Surrogate-model predictions

At the ML-predicted r²SCAN+rVV10 level, Pnma TiSi(110) on Fm-3m Pt(111) shows a W_sep of 4.3 J/m^2.
According to ML-predicted r²SCAN+rVV10, Pm-3m LuPd(110) on R-3m KNdTe2(10-14) (remark: this method failed a lab check: work of separation) has a W_sep of 1 J/m^2.
According to ML-predicted r²SCAN+rVV10, P4mm PbTiO3(100) on a P-3m1 CaMg2Bi2(0001) substrate has a W_sep of 1.3 J/m^2.
According to ML-predicted r²SCAN+rVV10, Pm-3m YZn(110) on a Cmcm Ca3VN3(100) substrate (remark: this method failed a lab check: work of separation) has a W_sep of 1.2 J/m^2.
At the ML-predicted r²SCAN+rVV10 level, R-3c LaAlO3(01-12) on a Pcca BiGaO3(001) substrate shows a W_sep of 1.6 J/m^2.
At the ML-predicted r²SCAN+rVV10 level, Fm-3m LaMg3(110) on P63/mmc Mg(10-10) shows a W_sep of 1.5 J/m^2.
According to ML-predicted r²SCAN+rVV10, Cmce Ga(001) on a P63/mmc Zr(0001) substrate has a W_sep of 3.3 J/m^2.
At the ML-predicted r²SCAN+rVV10 level, Pm-3m ScPd3(111) on a Pm-3m VIr3(110) substrate shows a W_sep of 4 J/m^2.
At the ML-predicted r²SCAN+rVV10 level, P6/mmm YB2(11-20) on an Im-3m W(100) substrate shows a W_sep of 4.5 J/m^2.
At the ML-predicted r²SCAN+rVV10 level, Fm-3m HfB12(100) on Pm-3m ThTe(110) shows a W_sep of 2.9 J/m^2.
At the ML-predicted r²SCAN+rVV10 level, P4/mmm FePd(001) on an I41/amd YSi2(103) substrate shows a W_sep of 4.1 J/m^2.
According to ML-predicted r²SCAN+rVV10, P63/mmc Pt2Si3(0001) on a C2/c Lu2SiO5(10-1) substrate (remark: this method failed a lab check: work of separation) has a W_sep of 1 J/m^2.